Output of a DFT surrogate for possibly hypothetical materials (not first-principles results):

At the ML-HSE06+D3 level, Sn8(CNSe)(SCN)7F8 (space group Cm) shows a formation energy of -0.5 eV/atom.

At the ML-RPBE level, NaZr2O4(100) surface (space group Fd-3m) shows an adsorption energy of N by RPBE of -0.3 eV.

According to ML-DFT-r2SCAN, Y9Pa5S19 (space group C2/m) has a bulk modulus of 75 GPa.

At the ML-r2SCAN+rVV10 with HSE06 band edges level, Hf(0001) bonded to sinoite-type Si2N2O(010) shows an electron barrier of 3.4 eV.

At the ML-r2SCAN with HSE06's shift level, amorphous titanium tellurium oxide (Te/(Ti+Te) = 0.11) (remark: a learned potential made the glass; this method failed a lab check) shows a predicted Tauc gap of 3.8 eV.

At the ML-DFT-r2SCAN level, Rb16MgZn4P8 (space group R-3m) (temperature: 300) shows a mean lattice thermal conductivity with one isotope of each element at 300 K by the Boltzmann equation in r2SCAN of 0.5 W/(m K).

At the ML-DFT-r2SCAN level, SrB2W2AuO11 (space group Pmmm) shows a shear modulus of 50 GPa.

According to ML-r2SCAN+U on a learned potential's paths, F vacancy (Vac_{F}) diffusion in NiPdF6 (space group R-3) (ion charge: -1, path: the easiest) has a migration barrier of 1.1 eV.